These calculated values have been blurred a little, so none is exact

approximate HSE06 run on monoclinic HfO2 (P21/c), C on O's site next to interstitial F (remark: C_O–F_i(+5) can rearrange into a lower defect; C_O–F_i(+5) may not be converged; C_O–F_i(+4) can rearrange into a lower defect; C_O–F_i can rearrange into a lower defect) finished: (+4/+5) defect level above the top of the valence band = 1.39 eV
approximate HSE06 run on 2H-AlN, (S_N + Ge_Al) complex finished: (0/+2) defect level above the top of the valence band = 3.76 eV
approximate HSE06 run on beta-Ga2O3 (C2/m), Al on Ga's site next to Ca on Ga's site finished: (0/+1) defect level above the top of the valence band = 0.27 eV
approximate HSE06 run on 4H-SiC (P63mc), B on C's site next to Ge on Si's site finished: (-1/0) defect level above the top of the valence band = 0.38 eV